Properties predicted by machine learning (not first-principles results):

amorphous Ta0.48Zr0.43Al0.09O2.19 by ML-r2SCAN meta-GGA (remark: a learned potential made the glass) -> ε_s 20
Ac3Mg2TcO9 [No. 164] by ML-r2SCAN meta-GGA -> predicted VBM–CBM gap 0.1 eV
WB on CdS(000-1) by ML-r2SCAN meta-GGA -> energy per unit interface area 1.7 J/m²
monolayer ZrS3 on Tl(0001) by ML-r²SCAN+rVV10 with HSE06 band edges (remark: this method failed a lab check) -> electron injection barrier 0.0 eV
V(110)–CoSi2(110) interface by ML-r²SCAN+rVV10 (remark: this method failed a lab check) -> interfacial cleavage energy 4.9 J/m²
Pd(111)/ML SnSe2 by ML-r²SCAN+rVV10 -> rigid work of separation 2.0 J/m²
LaTa3 [Immm] by ML-r2SCAN meta-GGA -> shear modulus μ 36 GPa
C18H16Te2 [No. 2] by ML-r²SCAN+rVV10 -> hole mass 4 m₀
amorphous W0.54Ti0.19Ca0.19Al0.08O2.31 by ML-r²SCAN+rVV10 (remark: a learned potential made the glass) -> dens. 5.0 g cm⁻³
GaAs1−xPx (x = 0.0625)–In0.125Al0.625Ga0.25Sb heterointerface, pseudomorphic on InAs(110) by ML-HSE06 + spin-orbit coupling (remark: this method failed a lab check) -> barrier height for holes going from GaAs0.9375P0.0625 to In0.125Al0.625Ga0.25Sb -0.2 eV
BL PdSeO3 by ML-r²SCAN+rVV10 (remark: this method failed a lab check) -> reversible work of separation per unit interface area 0.41 J/m²
caesium oxide (Cs2O) [No. 123], (211)-oriented surface by ML-r²SCAN+rVV10 -> ionisation energy 1.6 eV
chromium molybdate (Cr2Mo3O12) [No. 148] by ML-r2SCAN meta-GGA -> K_0 35 GPa
In0.6875Al0.3125As0.75P0.25–AlAs1−xSbx (x = 0.875) heterointerface, pseudomorphic on GaSb(110) by ML-HSE06 + spin-orbit coupling (remark: this method failed a lab check) -> barrier height for holes going from In0.6875Al0.3125As0.75P0.25 to AlAs0.125Sb0.875 -0.3 eV
Ce5Zr3O16 [No. 21] by ML-r²SCAN+rVV10 -> predicted VBM–CBM gap 2.1 eV
R-3m KErS2(10-11)/Pmc2_1 AlInN2(100) [wurtzite (11-20)] by ML-r²SCAN+rVV10 (remark: this method failed a lab check) -> work of separation (WoS) 0.8 J/m²
manganese aluminum boride (Mn2AlB2) [No. 127], (211)-oriented surface by ML-r2SCAN meta-GGA -> surface energy γ 2.4 J/m²
USbS4 [No. 11] by ML-r²SCAN+rVV10 -> E_form -1.0 eV atom⁻¹
C14H30N2O14 [No. 2] by ML-r²SCAN+rVV10 -> predicted VBM–CBM gap 5.0 eV
P6_3/mmc Ti2AlC(0001)/I4/mcm W2B(001) by ML-r²SCAN+rVV10 (remark: this method failed a lab check) -> work of separation (WoS) 5.7 J/m²
Zn14MoRu [P4/mmm] by ML-r2SCAN meta-GGA -> E_form 0.0 eV atom⁻¹
Ni3K(001) slab [No. 47] by ML-r2SCAN meta-GGA -> workfunction 2.2 eV
RbAuGe3(100) slab [No. 107] by ML-r2SCAN meta-GGA -> workfunction 3.4 eV
SnPdP [F-43m] by ML-r2SCAN meta-GGA -> K_0 101 GPa
Ga2Cu3Te3S3 [P4/mmm], (103) surface by ML-r²SCAN+rVV10 -> workfunction 5.3 eV
Mg3MoN4 [No. 31], point defect Ge_Mg by ML-HSE06 hybrid DFT (remark: further charges may be stable) -> (0/+1) charge transition level above the VBM 2.9 eV
RbK4CuAs2 [P63/mmc], (10-12) surface by ML-r²SCAN+rVV10 -> surface energy γ 0.4 J/m²
amorphous Si0.6Ca0.4O1.6 on 4H-SiC by ML-r²SCAN with hybrid band edges (remark: a learned potential made the glass; this method failed a lab check) -> barrier height for electrons going from 4H-SiC to Si0.6Ca0.4O1.6 1.9 eV
In(101)–Pd2Si(10−11) interface by ML-r²SCAN+rVV10 (remark: this method failed a lab check) -> interfacial cleavage energy 1.9 J/m²
Y2AlSi3 [No. 44] by ML-r2SCAN meta-GGA -> plasma frequency 4.4 eV
Sr2ZnCoO4 [No. 14] by ML-r²SCAN+U -> hole mass 9 m₀
Mg3Co2Ga [No. 227] by ML-r2SCAN meta-GGA -> shear modulus μ 51 GPa